Machine-learning estimates, not calculations

According to estimated r²SCAN+rVV10, V(110) on top of Sm₂O₂S(0001) (remark: this method failed a lab check: work of separation) has a work of interfacial separation of 2.6 J/m2. According to estimated r²SCAN+rVV10, MoN(101̄1) on top of Pt₂Si(112) has a work of interfacial separation of 2.7 J/m2. According to estimated r²SCAN+rVV10, Te₂SO₇(110) on top of Rb₂S(111) has a work of interfacial separation of 0.4 J/m2. At the estimated r²SCAN+rVV10 level, hexagonal YSi₂(101̄0) on top of PbS(110) (remark: this method failed a lab check: work of separation) shows a work of interfacial separation of 0.7 J/m2.